Approximate values: calculated results with some random noise added.

In this work, the grain boundary segregation energy per defect for a Σ5(310) grain boundary in W with a vacancy at the tight site at the approximate HSE06 (Ansatz, on a learned potential's structure, coarse mesh) level is about -4.41 eV.
If you need the grain boundary segregation energy per defect for the Σ5(310) CSL boundary of Mo (cell enlarged 2-fold) hosting O in interstitial cavity 1, approximate r²SCAN (VASP, on a learned potential's structure, coarse mesh) gives -2.42 eV.
Estimated grain boundary segregation energy per defect for the S-doped Cu Σ9(114) grain boundary (small-volume substitutional site) (approximate r²SCAN (Ansatz, on a learned potential's structure, coarse mesh)): -0.26 eV.
According to approximate r²SCAN (Ansatz, on a learned potential's structure, mesh ang: 45), the grain boundary segregation energy per defect for a Σ17(530) copper grain boundary with carbon segregated to interstitial site 1 equals about -0.8 eV.
The table lists the approximate r²SCAN (Ansatz, on a learned potential's structure, mesh ang: 45) grain boundary segregation energy per defect for the Rh Σ11(332) grain boundary (structure 2) with C at interstitial site 1, H at interstitial site 2, substitutional S at the loose site and substitutional C at the tight site as about -0.26 eV.
With the approximate r²SCAN functional, the grain boundary segregation energy per defect for a Σ3(112) CSL boundary in Mo hosting carbon in interstitial void no. 1 works out to about -1.4 eV.
Note on the Cu Σ17(223) GB with S substituted for Cu at the loose site: grain boundary segregation energy per defect with approximate r²SCAN (VASP, on a learned potential's structure, coarse mesh) is about -0.6 eV.
Going by approximate r²SCAN (Ansatz), the grain boundary segregation energy per defect for the Si-doped Co Σ5(310) GB (interstitial site 1) should be -0.90 eV.
System: a Σ = 11 (113) grain boundary in cobalt modeled in a 2-fold cell with an interstitial carbon impurity at site 1; functional: approximate r²SCAN; grain boundary segregation energy per defect: about -0.8 eV.
The short answer is that the approximate r²SCAN (Ansatz, on a learned potential's structure, mesh ang: 32) grain boundary segregation energy per defect for the Σ3(112) GB of Mo with S_i at site 1 and O_i at site 2 (3× cell) is about -0.89 eV.
The approximate r²SCAN (Ansatz, on a learned potential's structure, coarse mesh) result for the grain boundary segregation energy per defect of a Σ19(331) grain boundary in Cu with S for its roomy atom, in a 2-fold cell is -0.67 eV.
For a system consisting of the Si-doped Cu Σ3(111) GB (substitution at the open site, vacancy at the compact site, 3-fold cell), the approximate r²SCAN grain boundary segregation energy per defect is -0.1 eV.
The approximate r²SCAN number for the grain boundary segregation energy per defect of the P-doped Rh Σ11(113) GB (tight substitutional site) is about -1.38 eV.
This section concerns the Mo Σ9(114) GB with interstitial C (site 1) and substitutional O (large-volume site), whose grain boundary segregation energy per defect in approximate r²SCAN is about -1.22 eV.
We report the approximate r²SCAN (VASP, on a learned potential's structure, cutoff ev: 450, mesh ang: 32, semicore: True) grain boundary segregation energy per defect for the Ru (11-24) grain boundary with N at interstitial site 2 as about -1.5 eV.
